Output of a DFT surrogate for possibly hypothetical materials (not calculations).

non-crystalline Al26.3Ta6.9Zr3.3O63.4 was studied in ML-r2SCAN with HSE06's shift (remark: a learned potential made the glass; this method failed a lab check), where its estimated band gap energy by the Tauc method equals 5.08 eV.

Within ML-r2SCAN, the (20-21) surface of TiGe3N4 (space group P63/mmc) is found to have a workfunction of 4.61 eV.

A La_Ba center in Y2BaSi2O7F2 (space group P-1, triclinic) was studied in ML-r2SCAN with HSE06 band edges (remark: further charges may be stable), where its ε(1−/0) − Ev equals 6.13 eV.

In35ScMo6O72 (space group P1) was studied in ML-HSE06, where its estimated bandgap equals 3.21 eV.

Within ML-r2SCAN+D3, non-crystalline SiSe (atomic ratio Si:Se = 17:83) (remark: a learned potential made the glass) is found to have a ΔEf of -0.16 eV/atom.

A Sn_As center in In2Ca5As6 (space group Pbam, orthorhombic) was studied in ML-r2SCAN with HSE06 band edges (remark: further charges may be stable), where its ε(1−/0) − Ev equals 0.43 eV.

MoSi (space group Cmcm, orthorhombic) was studied in ML-r2SCAN, where its direction-averaged coefficient of linear thermal expansion (CLTE) at 300 K equals 6.5 10⁻⁶/K.

Ta3Hf5N12(0001) surface (space group R-3, rhombohedral) was studied in ML-r2SCAN, where its workfunction equals 5.86 eV.